Properties predicted by machine learning for real and hypothetical materials (not calculations)

formula  symmetry  system  functional  isochoric heat capacity [MJ/(m³ K)]
tetragonal Ac₂TeO₆  P4₂/mnm  at 300 K  ML-DFT (r2SCAN)  1.97
monoclinic Zr₂SiO₆  P2/c  at 300 K  ML-DFT (r2SCAN)  2.59
rhombohedral Au₃BiS₃  R3c  at 300 K  ML-DFT (r2SCAN)  1.64
trigonal SrEuAsO₆  P312  at 300 K  ML-DFT (r2SCAN)  2.37
monoclinic SrCoAs₂O₇  P2₁/c  at 300 K  ML-r2SCAN+U  2.23
Y4MgTe7  Pca21  at 300 K  ML-DFT (r2SCAN)  1.33
ZnSc2S4  Fd-3m  at 300 K  ML-DFT (r2SCAN)  1.82
orthorhombic ZnFeYO₄  Imma  at 300 K  ML-r2SCAN+U  2.70